Formula  Symmetry  Case  Method  Migration energy ΔE<sub>m</sub> [eV]
infinite-layer CuBaO<sub>2</sub>  -  migration of the oxygen vacancy, path: the easiest  ML-r2SCAN on a learned potential's paths  0.95
Sn<sub>8</sub>Be<sub>7</sub>NiAs<sub>16</sub>  #146  migration of the beryllium vacancy, ion charge: 2, path: the easiest  ML-r2SCAN on a learned potential's paths  2.04
ZnMg<sub>2</sub>S<sub>3</sub>  #43  interstitial magnesium diffusion, ion charge: 2, path: the easiest  ML-HSE06 on a learned potential's paths  0.80
La<sub>2</sub>O<sub>3</sub>  #206  migration of the oxygen vacancy, ion charge: -2, path: the easiest  ML-HSE06 on a learned potential's paths  0.73
hexagonal RuHfP  -  migration of the hafnium vacancy, path: the easiest  ML-r2SCAN on a learned potential's paths  3.23
Sn<sub>3</sub>Pd<sub>2</sub>Sr<sub>2</sub>  #12  migration of the palladium vacancy, path: the easiest  ML-r2SCAN on a learned potential's paths  1.24
ordered Ta<sub>0.75</sub>Nb<sub>0.25</sub>C  #221  migration of the carbon vacancy, path: the easiest  ML-r2SCAN on a learned potential's paths  3.37
FeTi<sub>4</sub>N<sub>2</sub>  #63  migration of the nitrogen vacancy, path: the easiest  ML-r2SCAN on a learned potential's paths  3.19
W<sub>2</sub>Ca<sub>3</sub>O<sub>9</sub>  #15  migration of the calcium vacancy, ion charge: 2, path: the easiest  ML-HSE06 on a learned potential's paths  0.90
CuCrO2  R-3m  O migration by the vacancy mechanism, path: the easiest  ML-r2SCAN+U on a learned potential's paths  2.48
AgCdMnBS<sub>4</sub>  #2  migration of the silver vacancy, ion charge: 1, path: the easiest  ML-r2SCAN on a learned potential's paths  0.49
Ta3Zn2  P4/mbm  Ta migration by the interstitial mechanism, path: the easiest  ML-r2SCAN on a learned potential's paths  0.33